| Compound | Space group | Case | Theory | Remark | Result |
|---|---|---|---|---|---|
| LuF3 | I-43m | - | ML-r2SCAN meta-GGA | without LO-TO splitting | highest Γ-point phonon frequency 479 cm-1 |
| a-(Ta2O5)0.429(Al2O3)0.357(SiO2)0.214 | - | - | ML-r2SCAN meta-GGA | a learned potential made the glass | energy of formation (E_form) -3.0 eV/atom |
| C10H9IO2S | P-1, no. 2 | - | ML-r2SCAN+rVV10 | - | ΔEf -0.1 eV/atom |
| Mn4H12IrRuN12 | P1, no. 1 | at a temperature of 300 K | ML-r2SCAN meta-GGA | - | kL (no isotope scattering) 5 W/m-K |
| RaSb2O6 | P-31m, no. 162 | Sb vacancy (V_{Sb}) | ML-r2SCAN with HSE06 band edges | further charges may be stable | (+/0) donor level above the valence band 2.0 eV |
| K0.5Na0.5Ta0.75Nb0.25O3/SrHf0.25Sn0.75O3 interface, pseudomorphic on CaHfO3(001) | - | - | an ML model of a dielectric-dependent hybrid with spin–orbit coupling | this method failed a lab check | conduction band step from the first layer to the second layer 1.4 eV |
| Sr3Ga2As4 | C2/c, no. 15 | As vacancy (V_{As}) | ML-HSE06 hybrid DFT | further charges may be stable | (+/0) donor level above the valence band 0.6 eV |
| NaBaVF6 | P1, no. 1 | - | ML-r2SCAN+U | - | predicted energy gap 1.9 eV |
| ZnS0.3125Se0.5Te0.1875/In0.5Ga0.5P on Ge(110) | - | - | ML-HSE06 with spin–orbit coupling | this method failed a lab check | conduction band step from the first layer to the second layer 0.1 eV |
| IrZn | Pm-3m, no. 221 | - | ML-r2SCAN meta-GGA | - | room-temperature resistivity 6 μΩ cm |
| hexagonal Co (0001) on cubic Ca3PN (100) | - | - | ML-r2SCAN+rVV10 | this method failed a lab check | work of separation (WoS) 1.8 J/m^2 |
| AlAs0.5625P0.4375/In0.125Al0.875P interface, pseudomorphic on AlAs0.5625P0.4375(110) | - | - | ML-HSE06 with spin–orbit coupling | this method failed a lab check | conduction band step from the first layer to the second layer 0.0 eV |
| YZn on 4H-SiC (0001) | - | - | ML-r2SCAN meta-GGA | - | interfacial energy per unit area (γ_int) 1.4 J/m^2 |
| InSiS3 | P-31m | (10-10) surface, from the bulk band edges | ML-r2SCAN+rVV10 | - | E_vac − E_VBM 6.3 eV |
| a-Si21As6Te38Se35 | - | - | ML-r2SCAN+D3 | a learned potential made the glass | predicted gap without tail states 1.5 eV |
| Ca2ScSbO6 | P21/c | V on Sc's site | ML-HSE06 hybrid DFT | further charges may be stable | (0/-) acceptor level above the valence band 4.2 eV |